| crystal | space group | method | remark | minimum lattice thermal conductivity [W/(m K)] |
|---|---|---|---|---|
| Y6BaSi2O14 | #143 | ML-r2SCAN | - | 1.32 |
| Ti8Zn3Re6Si9Pt6Au6 | #186 | ML-r2SCAN | probably metallic, and in good metals electrons carry most of the heat | 0.88 |
| Sc3Ga3NiC4 | #123 | ML-r2SCAN | probably metallic, and in good metals electrons carry most of the heat | 1.57 |
| LaCoRuAs2 | #119 | ML-r2SCAN | probably metallic, and in good metals electrons carry most of the heat | 0.752 |
| Cu4Pt2Ga3 | P63 | ML-r2SCAN | probably metallic, and in good metals electrons carry most of the heat | 0.813 |
| Ag3PdGaO4 | #119 | ML-r2SCAN | probably metallic, and in good metals electrons carry most of the heat | 0.745 |
| GaNbO3 | #12 | ML-r2SCAN | - | 1.05 |
| La12Sc2ZnSi9 | #47 | ML-r2SCAN | probably metallic, and in good metals electrons carry most of the heat | 0.568 |
| Ge(TeO3)2 | P21/c | ML-r2SCAN | - | 0.738 |
| NiAl5 | #65 | ML-r2SCAN | probably metallic, and in good metals electrons carry most of the heat | 1.36 |
| Fr2MnF6 | #225 | ML-r²SCAN+U | - | 0.360 |
| Sr2CuZn4Al3 | #115 | ML-r2SCAN | probably metallic, and in good metals electrons carry most of the heat | 0.691 |